Surrogate-model predictions

With ML-estimated hybrid DFT (HSE06), we obtain for Ni_{Ge}-Mg_{Ge} in diamond-cubic germanium in Fd-3m a binding energy (positive if they attract) (Mg_Ge(-2) + Ni_Ge(0) + h⁺ → Mg_Ge–Ni_Ge(-1)) of 0.7 eV.

Calculations on Sc_{Si}-C_{Si} in beta-trisilicon tetranitride with estimated hybrid DFT (HSE06) yield a binding energy (positive if they attract) (C_Si(-2) + Sc_Si(-1) → C_Si–Sc_Si(-3)) of -0.19 eV.